Crystal & Symmetry & Theory & Result \\
\hline
Co3Ge5Re4O6N10 & R3m, no. 160 & ML-r²SCAN & optical dielectric constant calculated with r2SCAN 8.1 \\
Ca5Mo2WO14 & Pc & ML-r²SCAN & clamped-ion dielectric permittivity ε(∞) 4.53 \\
LaCe3Bi2Br6O6 & P1, no. 1 & ML-r²SCAN & clamped-ion dielectric permittivity ε(∞) 4.88 \\
Ba3Sr3B4S12 & Cmcm & ML-r²SCAN and r²SCAN+rVV10 & clamped-ion dielectric permittivity ε(∞) 4.34 \\
Li6O(WO4)2 & Fm-3m & ML-r²SCAN & clamped-ion dielectric permittivity ε(∞) 3.33 \\
Si7P10Pd2 & I-42m, no. 121 & ML-r²SCAN & clamped-ion dielectric permittivity ε(∞) 15.6 \\
ScMn2O4 & I41/amd, no. 141 & ML-HSE06 & clamped-ion dielectric permittivity ε(∞) 4.53 \\
Sr3PtMnO6 & C2/c, no. 15 & ML-r²SCAN+U and HSE06 & clamped-ion dielectric permittivity ε(∞) 4.21 \\